Estimates for ideal, clean interfaces

cubic LaRu2(110) on a cubic Pt(100) substrate by ML-estimated r2SCAN+rVV10 → ideal work of separation 4.5 J/m2
cubic Cu3Au(100) on a cubic NdS(100) substrate by ML-estimated r2SCAN+rVV10 → ideal work of separation 1.74 J/m2
Fm-3m Cu(111) on P63/mmc Ti2AlN(10-10) by ML-estimated r2SCAN+rVV10 → ideal work of separation 2.12 J/m2
cubic HoRh(100) on a cubic Si(111) substrate by ML-estimated r2SCAN+rVV10 (remark: this method failed a lab check: work of separation) → ideal work of separation 4.2 J/m2
P63/mmc Tc(10-10) on P-3m1 Mg3Sb2(0001) by ML-estimated r2SCAN+rVV10 (remark: this method failed a lab check: work of separation) → ideal work of separation 2.21 J/m2
rhombohedral LaCuO3(01-12) on a monoclinic Pd7Se2(10-1) substrate by ML-estimated r2SCAN+rVV10 → ideal work of separation 2.08 J/m2
cubic TbHg(100) on an orthorhombic Cu2SnTe3(101) substrate by ML-estimated r2SCAN+rVV10 → ideal work of separation 1.97 J/m2
Fm-3m ThP(100) on I4/mmm WSi2(101) by ML-estimated r2SCAN+rVV10 → ideal work of separation 2.23 J/m2
orthorhombic SrCaGe(001) on a monoclinic YTaO4(001) substrate by ML-estimated r2SCAN+rVV10 → ideal work of separation 0.96 J/m2
cubic Pt(110) on a cubic NiSi2(110) substrate by ML-estimated r2SCAN+rVV10 → ideal work of separation 4.5 J/m2
cubic PdCu3(110) on a cubic Ag(110) substrate by ML-estimated r2SCAN+rVV10 → ideal work of separation 2.45 J/m2
PbWO4(001) (scheelite structure) with a Be(0001) overlayer by ML-estimated r2SCAN+rVV10 (remark: this method failed a lab check: a work of adhesion's change between two substrates) → ideal work of separation 0.64 J/m2
tetragonal Ti5Te4(100) on a trigonal Cs2PtC2(10-10) substrate by ML-estimated r2SCAN+rVV10 (remark: this method failed a lab check: work of separation) → ideal work of separation 0.31 J/m2
cubic ZrRh3(110) on a rhombohedral PtCoO2(0001) substrate by ML-estimated r2SCAN+rVV10 → ideal work of separation 5.34 J/m2
Si2N2O(110) (sinoite structure) with a Cu(111) overlayer by ML-estimated r2SCAN+rVV10 (remark: this method failed its lab check) → ideal work of separation 1.67 J/m2
I41md TaAs(101) on P21/c SrBiO3(10-1) by ML-estimated r2SCAN+rVV10 (remark: this method failed a lab check: work of separation) → ideal work of separation 2.94 J/m2